Surrogate-model predictions

ZrRu(111)/Pt2Te3(0001) | ML-r2SCAN+rVV10 | work of separation: 2.3 J/m²
HfW2(110)/ZrCoBi(110) | ML-r2SCAN+rVV10 (remark: this method failed a lab check: work of separation) | work of separation: 3.7 J/m²
Pd3Te2(010)/ZnAl2Se4(100) | ML-r2SCAN+rVV10 (remark: this method failed a lab check: work of separation) | work of separation: 0.5 J/m²
hexagonal C(0001)/SrZn2As2(0001) | ML-r2SCAN+rVV10 (remark: this method failed a lab check: work of separation) | work of separation: 0.3 J/m²
Fm-3m Cu(111) on Pm-3m Pd3Sn(110) | ML-r2SCAN+rVV10 | work of separation: 3.1 J/m²
Im-3m Nb(100) on Fm-3m NaF(100) | ML-r2SCAN+rVV10 (remark: this method failed a lab check: work of separation) | work of separation: 1 J/m²
Cr5B3(112)/CaWO4(101) | ML-r2SCAN+rVV10 (remark: this method failed a lab check: work of separation) | work of separation: 1.5 J/m²
Pnma Cr3C2(101) on P63/mmc Ru2B3(10-10) | ML-r2SCAN+rVV10 | work of separation: 5.1 J/m²
BaTi2O5(10-1)/KErS2(10-14) | ML-r2SCAN+rVV10 | work of separation: 1.1 J/m²
NiSi2(111)/Hf2Te(001) | ML-r2SCAN+rVV10 | work of separation: 1.5 J/m²
ZrRh3(110)/Ta2C(01-11) | ML-r2SCAN+rVV10 | work of separation: 5 J/m²
cubic GeTe(100)/SrO(100) | ML-r2SCAN+rVV10 | work of separation: 0.5 J/m²
CuAlTe2(110)/BaSnO3(110) | ML-r2SCAN+rVV10 | work of separation: 1.7 J/m²
TaAs2(10-1)/CoSn(0001) | ML-r2SCAN+rVV10 | work of separation: 2.5 J/m²
Sb2Te2Se(0001)/NiTiO3(0001) | ML-r2SCAN+rVV10 | work of separation: 0.6 J/m²
RuTe2(100)/YF3(010) | ML-r2SCAN+rVV10 | work of separation: 0.3 J/m²